NaHo(AsS4)2 (No. 148) by ML-r2SCAN shifted to the HSE06 gap -> 589 nm absorption coefficient due to k-conserving transitions 0.0 per μm
N2CuIn (P4/mmm) by ML-DFT (r2SCAN) -> negative ratio of transverse to axial strain 0.314
LaBiO2Se (No. 1) by ML-DFT (r2SCAN) -> hole-polaron mass m_pol 3.51 mₑ
Ca2SbGe (No. 38) by ML-DFT (r2SCAN) -> product of resistivity and mean free path 30.5 ×10⁻¹⁶ Ω m²
LiSbO3 (No. 155) by ML-DFT (r2SCAN) -> phonon free energy at 100 K 72.8 meV atom⁻¹
K21TlCd7B7P30 (P21/c) by ML-r2SCAN shifted to the HSE06 gap -> theoretical maximum power conversion efficiency of a 0.5 μm thick solar cell from direct absorption 20.6 %
Sr6Sb2O11 (P1) by ML-DFT (r2SCAN) -> negative ratio of transverse to axial strain 0.290
Ti2ZnIn (No. 123) by ML-DFT (r2SCAN) -> ΘD 403 K
CdSe(110) (F-43m)/HfSiO4(101) (I41/amd) interface by ML-r2SCAN+rVV10 -> interface dipole Δ 0.87 eV
BaLa2B2O7 (No. 136) by ML-r2SCAN shifted to the HSE06 gap -> 589 nm absorption coefficient due to k-conserving transitions 0.0 per μm
Zn3Al2Te6 (No. 5) by ML-r2SCAN+rVV10 -> upper limit of the phonon spectrum 338 cm⁻¹
Fe2Ir2O7 (No. 227) by ML-DFT (r2SCAN) -> Weiss constant θ 93 K
La6RhAg2C (No. 14) by ML-DFT (r2SCAN) -> average imaginary part of the interband relative permittivity (800–2500 nm) 34.4
SrY3Nb8 (No. 160) by ML-DFT (r2SCAN) -> interband part of Im ε(ω) at a photon energy of 5 eV 7.91
N3PtSc12 (P4/mmm) by ML-DFT (r2SCAN) -> mean atomic volume 18.6 A^3/atom
Sc2IrCd3 (P63/mmc) by ML-DFT (r2SCAN) -> lowest plasma frequency ωp 3.34 eV
Ti3Ga20Mo9C8 (No. 6) by ML-DFT (r2SCAN) -> elastic constant C44 90.8 GPa
YCr2CoGe3N6 (No. 148) by ML-DFT (r2SCAN) -> mass per unit volume 6.19 g/cm³
AgRhIr (Cmcm) by ML-DFT (r2SCAN) -> reflectance R(λ_dip) 66.3 %
BaLa2ZrN4 (No. 63) by ML-DFT (r2SCAN) -> mdh* 3.27 mₑ
Sc2Be4Si3GeN10 (No. 8) by ML-HSEsol -> estimated Eg (with SOC) 3.99 eV
LiGaBr3 (No. 11) by ML-r2SCAN+rVV10 -> Young's modulus E 25.6 GPa
MoNi9Cu2 (No. 123) by ML-DFT (r2SCAN) -> DOS at EF 0.77 per eV per atom
Sc4TiGa5 (P4/mmm), neutral Ti vacancy by ML-DFT (r2SCAN) -> total magnetic moment difference (cell with one vacancy minus perfect cell) 1.125 Bohr magnetons